Formula, Symmetry, Method, Stiffness coefficient c12 [GPa]
Ba5Sr3Y4In3Pt7, I-4m2, ML-r2SCAN, 34